Surrogate-model predictions for materials that may not exist (not calculations):

According to ML-DFT (r2SCAN), AgMg2WSe6 (space group P1) has a C66 of 17.5 GPa.
At the ML-DFT (r2SCAN) level, SrTa4Mn2AsN3 (space group Cm) shows a C66 of 82.2 GPa.
At the ML-r2SCAN+rVV10 level, triclinic RhBi2 shows a C66 of 24.2 GPa.
According to ML-DFT (r2SCAN), LaSr14Mg (space group Amm2) has a C66 of 8.8 GPa.
According to ML-r2SCAN+U, FeTiSnO6 (space group P21/c) has a C66 of 141.8 GPa.
According to ML-DFT (r2SCAN), Y2Al5Zn10SnGe12 (space group Cm) has a C66 of 36.5 GPa.
According to ML-DFT (r2SCAN), Er10Zr2Fe3Pd9 (space group P2) has a C66 of 36.1 GPa.
At the ML-DFT (r2SCAN) level, ScPt6C (space group P4/mmm) shows a C66 of 99.3 GPa.
At the ML-DFT (r2SCAN) level, AcRuO4 (space group I-4) shows a C66 of 37.7 GPa.
According to ML-DFT (r2SCAN), CoPdGe (space group P4/nmm) has a C66 of 75.1 GPa.
At the ML-DFT (r2SCAN) level, Sc2Hf2Au (space group P4/mbm) shows a C66 of 48.2 GPa.
According to ML-DFT (r2SCAN), Fe2Pt3Sb (space group P4/mmm) has a C66 of 41.6 GPa.
According to ML-DFT (r2SCAN), Hf4FeCo3Se2S10 (space group C2/m) has a C66 of 30.5 GPa.
At the ML-DFT (r2SCAN) level, ordered LaAl0.2Ga0.8 (space group P4/mmm) shows a C66 of 45.3 GPa.
According to ML-r2SCAN+rVV10, AuCu2TaSe4 (space group P-42m) has a C66 of 21.9 GPa.
At the ML-r2SCAN+rVV10 level, C16H28Cl6CaO4 (space group P-1) shows a C66 of 6.0 GPa.
According to ML-DFT (r2SCAN), InSr3Al4 (space group Immm) has a C66 of 31.7 GPa.
According to ML-DFT (r2SCAN), NiIrSn2 (space group P2/m) has a C66 of 80.6 GPa.
At the ML-r2SCAN+rVV10 level, NbH10C4OS2Br3 (space group P1) shows a C66 of 5.6 GPa.
At the ML-r2SCAN+U level, Hf3Sn2As5O20 (space group Pmm2) shows a C66 of 30.8 GPa.
According to ML-r2SCAN+rVV10, As2P4S13 (space group I41/a) has a C66 of 4.9 GPa.
At the ML-DFT (r2SCAN) level, Sc2CoIrSb4 (space group Amm2) shows a C66 of 55.8 GPa.
According to ML-DFT (r2SCAN), FeAs2S4 (space group Pnma) has a C66 of 23.9 GPa.
At the ML-DFT (r2SCAN) level, Ag3In2Ca2 (space group C2/m) shows a C66 of 22.2 GPa.
According to ML-DFT (r2SCAN), CoSb2S (space group C2/m) has a C66 of 29.5 GPa.
According to ML-r2SCAN+U, KNa7Co2O6 (space group C2/c) has a C66 of 21.9 GPa.
At the ML-r2SCAN+U level, Cu2V6O15 (space group P-1) shows a C66 of 46.8 GPa.
According to ML-r2SCAN+rVV10, ordered Sr0.75Ca0.25S (space group Cmmm) has a C66 of 29.5 GPa.
According to ML-DFT (r2SCAN), Sc3C4 (space group P4/mnc) has a C66 of 99.5 GPa.
At the ML-DFT (r2SCAN) level, VRuRh5Ir (space group Immm) shows a C66 of 202.5 GPa.
At the ML-DFT (r2SCAN) level, Ge8In2Se (space group P4/mmm) shows a C66 of 35.2 GPa.
According to ML-DFT (r2SCAN), TeFe6Al (space group P4/mmm) has a C66 of 59.7 GPa.